Estimates, from a fitted model

# ML-estimated formation enthalpy [eV/atom]; ML-estimated average atomic volume [Å³]; ML-estimated thermal conductivity λ [W/(cm K)]; ML-estimated Debye temperature Θ_D [K]; ML-estimated Young's modulus [GPa]
La3P3N8 = -1.35 12.8 0.061 496 200
ScCu2Br7 = -1.08 28 0.011 140 20
Al3Sc0.8Ta0.2 = -0.43 17.2 0.31 523 170
FeSb0.25As0.75S4 = -0.31 22 0.031 273 47
NaCaN = -0.53 16.9 0.047 469 90
KCaPO4 = -3.02 13.6 0.024 479 80
Ta5Al3 = -0.27 16.9 0.15 323 240
CsH3F4 = -2.04 14.9 0.012 179 14
SrP3 (C2/m) = -0.73 22 0.024 301 67
Zr5Mg3 = -0.06 23 0.15 310 90
scandium iodide (ScI3) = -1.40 38 0.012 134 24
Cl6O7 = -0.09 19.8 0.022 165 13
LiCd2O4 = -1.14 12.1 0.027 325 80
PtAg3 = -0.02 16.3 2.2 240 120
V0.981Ge0.6C1.4 = -0.22 10.5 0.20 688 340
Be3Bi2 = 0.12 18.7 0.071 233 71
Ga4CO4 = -1.72 13.9 0.09 450 140
HfCu = -0.19 16.9 0.29 253 130
Zn2GeH2S5 = -0.64 19.3 0.024 298 51
Ba5Os2O9 = -2.40 16.0 0.034 323 130
Na3Ga2Ag3O6 = -1.40 14.7 0.021 286 61
InNi2Mo = -0.07 14.0 0.17 255 150
HfPd2O6 = -1.56 11.0 0.10 468 250
Cs3Rb6Er2Hf3I27 = -1.49 44 0.0032 106 16